Si1−xGex (x = 0.75)/Si1−xGex (x = 0.71875), pseudomorphic on Ge(110); ML-HSE06 + spin-orbit coupling (remark: this method failed a lab check); VBO (Si0.25Ge0.75 − Si0.28125Ge0.71875) 0.02 eV
GaSb/In0.8125Ga0.1875P on InP(001); ML-HSE06 + spin-orbit coupling (remark: this method failed a lab check); VBO (GaSb − In0.8125Ga0.1875P) 1.20 eV